Wherever a method is named below, the value is a machine-learned estimate of what it would give, not a calculation or measurement. Some random noise has been added.

The estimated r2SCAN data give the relaxed separation work (lower of the values for leaving the impurity on the film or on the substrate) for the W(110)/YAlO3(010) (orthorhombic perovskite structure) interface with 2.7 atoms of O per square nanometre (remark: not checked against measurements) as about 2.12 J/m2.
As for Cu(001) deposited over S at a dose of 4.5e14 cm^-2 on V2C(111) (ζ-Fe2N structure) (remark: this method has passed no lab check, and failed one on pairs that react), the relaxed work of adhesion with estimated r2SCAN+rVV10 comes out at 1.5 J/m2.
The value we adopt for the estimated r2SCAN+rVV10 relaxed work of separation of the interface between Pd(001) and HfO2(111) (baddeleyite structure) containing 5.1 atoms of Cl per square nanometre (remark: this method failed a lab check: a work of adhesion's change between two substrates) is 0.63 J/m².
For Bi substituting for O paired with a single Sc interstitial at nearest-neighbour distance in θ-Al2O3 (remark: all defects neutral), we find the estimated HSE06 pair binding energy to be about 3.4 eV.
What does estimated r2SCAN+rVV10 give for the impurity-modified work of separation of Al-ended aluminium diboride-type AlB2(0001) covered first with an amount of H equivalent to 1/4 ML and then with Cd(0001) (remark: this method has passed no lab check, and failed one on pairs that react)? about 0.85 J/m².
For reference, the estimated r2SCAN segregation energy (best interface site versus semiconductor bulk, negative values favour pile-up) for an interstitial vanadium atom at an interface site in the Nb2Se3/Si(110) stack (remark: an idealized interface) is about -2.0 eV.
When one Nb atom in an interstitial position located at the Ge(001)/Cd boundary (remark: an idealized interface) is treated with estimated r2SCAN, the interfacial segregation energy (energy at the preferred interface site, taking the semiconductor interior as zero) is -1.85 eV.
Turning to Pd substituting for Ga and the O vacancy side by side in β-Ga2O3, the estimated HSE06 binding energy (cost of moving the two defects far apart, all species neutral) amounts to about 0.6 eV.
According to estimated HSE06, the pair binding energy (energy of the isolated neutral defects minus that of the neutral pair) for the nearest-neighbour configuration of an interstitial S atom and a single Cu atom replacing Ge in SiGe, ordered as zinc blende (the real alloy is random) equals 1.2 eV.
Next is Cu at a site normally held by Ca paired with substitutional H on the F site at nearest-neighbour distance in fluorite CaF2, where estimated HSE06 puts the complex binding energy (sum of the two neutral formation energies minus that of the neutral pair) at 1.76 eV.
The impurity-modified work of separation for the In(101)-on-sinoite-type Si2N2O(010) interface carrying Zr impurities at 9.3e14 cm⁻² (remark: not checked against measurements), according to estimated r2SCAN, is about 2.6 J/m2.
We report the estimated r2SCAN best-site segregation energy (interface minus semiconductor interior) for one Sc atom in an interstitial position at the Er/Si(110) interface (remark: an idealized interface) as -2.9 eV.
For the segregation energy (energy change on moving the dopant from inside the semiconductor to its most stable interface site) for the CoSi/Ge(001) interface with the Na_i defect (remark: an idealized interface), the estimated r2SCAN value is about -1.7 eV.
Going by estimated HSE06, the sequential binding energy (energy with which the preformed neutral cluster holds one further neutral interstitial) for an extra N atom between lattice sites held at the vacancy-dopant cluster S3V in germanium should be 1.5 eV.
For Cr(110)/Ta2C(01-11) (anti-CdI2 structure) with 8.0 atoms of H per square nanometre between film and substrate (remark: this method has passed no lab check, and failed one on pairs that react), the impurity-modified work of separation at the estimated r2SCAN+rVV10 level of theory is 3.1 J/m2.
